Surrogate-model predictions

formula  symmetry  case  functional  remark  result
hafnon (HfSiO4)  -  W occupying one Si site with P occupying one Si site as its nearest neighbour  estimated HSE06  shallow levels aren't counted  ε(-2/-3) above the valence band maximum 6.4 eV
wurtzite AlN  -  O on N's site next to interstitial Co  ML-HSE06  shallow levels aren't counted  ε(0/-1) − E_V 5.37 eV
monoclinic ZrO2  -  Ba_Zr-C_i complex  surrogate HSE06  shallow levels aren't counted  +2/-1 thermodynamic level (from VBM) 3.22 eV
hexagonal GaN  -  I on N's site next to interstitial Be  estimated HSE06  shallow levels aren't counted  thermodynamic +2/0 level above the valence band 3.07 eV
SiGe, ordered as zinc blende (the real alloy is random)  -  Cu interstitial adjacent to a vacancy left by a missing Ge atom  ML-HSE06  shallow levels aren't counted  ε(-1/-2) above the valence band maximum 0.88 eV
α-Al2O3  -  complex of O at an interstitial site and the Zn-on-Al substitution at nearest-neighbour separation  surrogate HSE06  shallow levels aren't counted  -1/-3 charge-state transition energy above the VBM 4.65 eV
β-Si3N4  -  complex of Ge replacing a Si atom and Se at a N site  surrogate HSE06  shallow levels aren't counted  ε(+1/-1) − E_V 3.69 eV
quartz-type GeO2  -  In on Ge's site next to Ti on Ge's site  estimated HSE06  shallow levels aren't counted  +1/0 level relative to the VBM 0.64 eV
InGaZnO4  P2/m  Be at an In site paired with a H_i interstitial, an ordered alloy  ML-estimated HSE06  shallow levels aren't counted  +2/+1 ionization level above the VBM 0.04 eV
zinc-blende AlAs  F-43m  complex of Al at an As site and Cl at an As site  ML-predicted HSE06  shallow levels aren't counted  0/-1 ionization level above the VBM 1.88 eV
4H-SiC  -  Al_C-Sn_Si pair  ML-predicted HSE06  shallow levels aren't counted  transition level for 0/-1 relative to the VBM 1.62 eV
zinc-blende InP  -  nearest-neighbour configuration of an extra H atom between lattice sites and Ga substituting for P  ML-estimated HSE06  shallow levels aren't counted  energy of the +2/+1 transition above the valence band top 0.07 eV
HfZrO4  Pc  nearest-neighbor pair of a V_Hf vacancy and Na substituting for Zr, an ordered alloy  ML-predicted HSE06  shallow levels aren't counted  thermodynamic -2/-3 level above the valence band 1.87 eV
HfO2  Pca21  F interstitial beside a N_O substitution  surrogate HSE06  shallow levels aren't counted  +3/+2 ionization level above the VBM 1.51 eV
C-type Y2O3  -  P on O's site next to interstitial O  ML-estimated HSE06  shallow levels aren't counted  transition level above valence band (-1/-3) 3.73 eV
diamond cubic Si  Fd-3m  fluorine interstitial next to a manganese interstitial  ML-predicted HSE06  shallow levels aren't counted  +1/0 level, VBM-referenced 0.61 eV
rutile SnO2  -  Li at an interstitial site and the N_O substitutional defect side by side  ML-HSE06  shallow levels aren't counted  +6/+5 thermodynamic level (from VBM) 0.34 eV
rutile (TiO2)  -  nearest-neighbor pair of Mg in place of one Ti atom and a La atom occupying a Ti site  surrogate HSE06  shallow levels aren't counted  energy of the -1/-3 transition above the valence band top 0.73 eV
bixbyite In2O3  -  one Sc atom in place of a host In atom and Ga on the In sublattice side by side  ML-predicted HSE06  shallow levels aren't counted  +1/0 level, VBM-referenced 0.52 eV
wurtzite ZnO  -  V_O-Be_i pair  ML-HSE06  shallow levels aren't counted  +4/+2 charge-state transition energy above the VBM 0.69 eV
bulk hexagonal BN  -  single Cd atom replacing B with an extra C atom between lattice sites as its nearest neighbour  ML-estimated HSE06  shallow levels aren't counted  (+1/0) level measured from the valence band maximum 2.02 eV
diamond (C)  -  K on C's site next to P on C's site  ML-estimated HSE06  shallow levels aren't counted  transition level above valence band (-1/-2) 3.48 eV
rock-salt MgO  -  B_Mg-Ca_Mg pair  surrogate HSE06  shallow levels aren't counted  0/-1 thermodynamic level (from VBM) 6.06 eV
monoclinic Ga2O3  -  N_O substitution paired with interstitial F  ML-predicted HSE06  shallow levels aren't counted  transition level above valence band (-1/-2) 2.93 eV
zinc-blende GaAs  -  Al_Ga-P_Ga pair  surrogate HSE06  shallow levels aren't counted  thermodynamic charge transition level (+2/+1) from the valence band 0.81 eV
zinc-blende ZnS  -  F on S's site next to F on S's site  ML-estimated HSE06  shallow levels aren't counted  ε(0/-2) referenced to the valence band edge 3.23 eV
germanium  -  extra Li atom between lattice sites and the Cl_Ge substitutional defect side by side  ML-predicted HSE06  shallow levels aren't counted  position of the +1/0 level above the VBM 0.39 eV
2H-WS2  -  Cl_S-Hf_W complex  ML-predicted HSE06  shallow levels aren't counted  E(0/-1) − E_VBM 0.1 eV